Predictions of a model fitted to DFT for materials that may not exist (not calculations)

melt-quenched amorphous Ni0.49P0.42H0.09 (mass density 2.559 g cm⁻³) by ML-r²SCAN (remark: a learned potential made the glass) → static dielectric constant 17.6
CeP (Fm-3m) by ML-r²SCAN, quasi-harmonic to first order → mean linear thermal expansion at 300 K by r2SCAN 9.2 10⁻⁶/K